# ML estimates for known or invented materials

Formula & Space group & System & Functional & Remark & Result \\
\hline
film of cubic YIr2 (111) on hexagonal AlN (10-10) & - & - & ML-r2SCAN+rVV10 & this method failed a lab check & W_sep 2.83 J m-2 \\
rhombohedral Rb3Y3PuO8 & R-3m & - & ML-r2SCAN meta-GGA & - & average LTC at room temperature excluding isotope scattering, from r2SCAN Boltzmann transport calculations 4.1 W/mK \\
tetragonal MgNiS2 & P4/nmm & neutral Ni monovacancy, μ_Ni at the Ni-rich limit & ML-r2SCAN meta-GGA & - & defect formation enthalpy ΔH_f 1.44 eV \\
orthorhombic PbSn3O8(131) surface & C222 & - & an ML model of the study of adsorption in HSE06 (starting from r2SCAN's structures) & - & adsorption energy E_ads of S at the HSE06 level 0.41 eV \\